ML-r²SCAN predicts that monoclinic Sc3TiPt4C8 (No. 12) has a ΔE_f of -0.5 eV/atom.
ML-r²SCAN predicts that monoclinic Ti3C2 (No. 12) has a ΔE_f of -0.9 eV/atom.